Values estimated by a neural network for materials that may not exist (not first-principles results).

Bi2 O4 Sr1 (space group C2/m) by ML-DFT-HSE06 -> high-frequency dielectric constant 4.27
B2 Ga4 O10 Zn1 (space group P6̄2m) by ML-DFT-HSE06 -> high-frequency dielectric constant 3.33
B1 Be1 Dy3 S7 (space group P6₃) by ML-DFT-r2SCAN -> r2SCAN-calculated ε_inf 6.49
Ag1 As1 Nb4 O13 (space group Cmcm) by ML-DFT-r2SCAN -> r2SCAN-calculated ε_inf 4.76
Li1 Nb1 Rb2 Te4 (space group P1̄) by ML-r2SCAN and r2SCAN+rVV10 -> high-frequency dielectric constant 5.50
Bi1 C2 F3 (space group P2₁/m) by ML-r2SCAN and r2SCAN+rVV10 -> high-frequency dielectric constant 3.59
dicalcium stannate (space group I4/mmm) by ML-DFT-HSE06 -> high-frequency dielectric constant 3.50
GaV2O6 (space group P21/c) by ML-DFT-HSE06 -> high-frequency dielectric constant 5.72
Ba6Fe21SbO39 (space group R3m) by ML-r2SCAN+U and HSE06 -> high-frequency dielectric constant 4.62
As1 In1 S3 (space group R3m) by ML-DFT-HSE06 -> high-frequency dielectric constant 9.6
GeOS (space group P21/c) by ML-DFT-HSE06 -> high-frequency dielectric constant 3.73
Cu5 Mn1 O13 Sc6 (space group P6̄m2) by ML-DFT-HSE06 -> high-frequency dielectric constant 4.78
Co1 La2 O12 Ra2 Sb2 (space group R3̄) by ML-r2SCAN+U and HSE06 -> high-frequency dielectric constant 4.47
Be3Al3InSb4As2 (space group P-43m) by ML-DFT-HSE06 -> high-frequency dielectric constant 10.2
Al2 As1 Ga2 P3 (space group C2) by ML-DFT-r2SCAN -> high-frequency dielectric constant 8.7
Ca2 O16 Pd7 (space group P2₁/m) by ML-DFT-r2SCAN -> high-frequency dielectric constant 8.6
Zn8TeS7 (space group F-43m) by ML-DFT-r2SCAN -> r2SCAN-calculated ε_inf 5.80
Al2 Cu8 Ge5 Mg3 P28 (space group P2₁) by ML-r2SCANh -> high-frequency dielectric constant 11.0
Cs1 Ga2 Na1 Te3 (space group C2/m) by ML-DFT-r2SCAN -> r2SCAN-calculated ε_inf 6.23
As4 Hg1 Si2 Zn1 (space group I4̄) by ML-DFT-r2SCAN -> high-frequency dielectric constant 13.0
Bi3 O6 Y1 (space group R3̄) by ML-DFT-r2SCAN -> r2SCAN-calculated ε_inf 5.07
K2Th2Se5 (space group Cmcm) by ML-DFT-r2SCAN -> r2SCAN-calculated ε_inf 5.45
As2 Ba1 Bi4 Mn2 Se6 (space group Pbca) by ML-DFT-r2SCAN -> r2SCAN-calculated ε_inf 12.5
Cd1 F6 Pt1 (space group R3̄) by ML-DFT-HSE06 -> high-frequency dielectric constant 2.63